This document contains no calculations or measurements, only machine-learned estimates of what each named method would give. Some random noise has been added.

Turning to Au(111) on ZrO2(001) (baddeleyite structure) with C at an areal density of 2.5 nm^-2 between them (remark: not checked against measurements), the ML-estimated r2SCAN relaxed work of separation amounts to 0.48 J/m².
The predicted pair binding strength (energy by which the neutral pair lies below its separate neutral constituents) for the P_B substitutional defect immediately neighbouring a vacancy left by a missing N atom in bulk hexagonal BN, using ML-estimated HSE06, is 4.99 eV.
Using ML-estimated r2SCAN+rVV10, we find that the relaxed separation energy per unit area for the Bi(0001)/calcium hexaboride-type YB6(111) stack with 13.0 atoms of P per square nanometre between the layers (remark: this method has passed no lab check, and failed one on pairs that react) is 0.4 J/m2.
What does ML-estimated r2SCAN give for the segregation energy (dopant energy at the best interface site minus that inside the semiconductor) of the Al_i defect at the junction of Li (bcc) and SiGe(110) (remark: an idealized interface)? -1.88 eV.
As for B substituting for Si in the interfacial region of Pt3Sn (relaxed from COD 1523555)/Si(001) (remark: an idealized interface), the bulk-to-interface transfer energy (dopant energy at the best interface site minus that in the semiconductor) with ML-estimated r2SCAN comes out at about -0.6 eV.
Property: relaxed work of separation (impurity left on the energetically preferred surface); system: the NiAl(110)-on-WSi-ended W5Si3(110) (W5Si3 structure) interface carrying 5.2e14 atoms/cm² of O (remark: this method has passed no lab check, and failed one on pairs that react); ML-estimated r2SCAN+rVV10 value: 1.9 J/m².
In the ML-estimated HSE06 description of a single Pt interstitial bound to a cluster of four Mg substituted next to a vacancy in silicon, the incremental binding energy (separate cluster and interstitial minus the combined complex, all neutral) is 2.3 eV.
For a system consisting of one Cl atom in an interstitial position and an interstitial Sc atom in adjacent positions in the 3C-SiC lattice, the ML-estimated HSE06 pair binding strength (energy by which the neutral pair lies below its separate neutral constituents) is 3.0 eV.
ML-estimated r2SCAN+rVV10 puts the relaxed separation work (lower of the values for leaving the impurity on the film or on the substrate) for the Ta(110)/MgO(110) (rock salt structure) interface after the addition of Al at a dose of 1.3e15 cm^-2 (remark: this method failed a lab check: a work of adhesion's change between two substrates) at 2.2 J/m2.
